- Na3Nd2AcTe6 in C2/m: ML-r2SCAN+rVV10 cohesive energy per atom 4.17 eV/atom
- SrTiNi2 in P4/mmm: ML-DFT-r2SCAN cohesive energy per atom 4.13 eV/atom
- Gd4SnPb6O6 in R-3m: ML-r2SCAN+rVV10 cohesive energy per atom 5.29 eV/atom
- Pd4Ag3Ga2 in I4/mmm: ML-DFT-r2SCAN cohesive energy per atom 3.77 eV/atom
- La6Al6Sn36P11 in P-3m1: ML-DFT-r2SCAN cohesive energy per atom 3.78 eV/atom
- La6Pd3Pt2Au in P312: ML-DFT-r2SCAN cohesive energy per atom 5.17 eV/atom
- GdCu3Al2 in Pm-3m: ML-DFT-r2SCAN cohesive energy per atom 4.16 eV/atom
- Sr3Rh2Ag2Ge4 in I4/m: ML-DFT-r2SCAN cohesive energy per atom 4.00 eV/atom
- Nb4Fe7Ga6 in Im-3m: ML-DFT-r2SCAN cohesive energy per atom 4.58 eV/atom
- Cu5Pd5O9 in P-3m1: ML-DFT-r2SCAN cohesive energy per atom 4.09 eV/atom
- Hf2Ni2AlAs in I-42d: ML-DFT-r2SCAN cohesive energy per atom 5.49 eV/atom
- MnGe15Te16 in Im-3m: ML-r2SCAN+rVV10 cohesive energy per atom 3.30 eV/atom
- Ag2Se in Fm-3m: ML-r2SCAN+rVV10 cohesive energy per atom 3.02 eV/atom
- V3ZnCr4P8 in Cm: ML-r2SCAN+rVV10 cohesive energy per atom 4.35 eV/atom
- CuTaWO7 in C2/c: ML-r2SCAN+rVV10 cohesive energy per atom 6.19 eV/atom
- ordered Te3.5S0.5RuRh in C2/m: ML-r2SCAN+rVV10 cohesive energy per atom 4.22 eV/atom